Estimates from a network trained on simulations for real and hypothetical materials (not calculations):

ML-r²SCAN+rVV10 with HSE06 band edges predicts that a P4/nmm HfSiS(001)/Pna2_1 MgSiN2(010) stack (remark: this method failed a lab check) has an electron injection barrier of 3.4 eV.
ML-r²SCAN+rVV10 with HSE06 band edges predicts that Im-3m Cr(110) on Ibam Ba2ZnAs2(010) (remark: this method failed a lab check) has an electron injection barrier of 0.1 eV.
ML-r²SCAN+rVV10 with HSE06 band edges gives a Fd-3m NdPt2(110)/P4_2/nmc ZrO2(100) stack (remark: this method failed a lab check; 4f levels left out) an electron injection barrier of 1.7 eV.
ML-r²SCAN+rVV10 with HSE06 band edges predicts that an I4/mmm ZrH2(101)/Fm-3m PbTe(100) stack (remark: this method failed a lab check) has an electron injection barrier of -0.5 eV.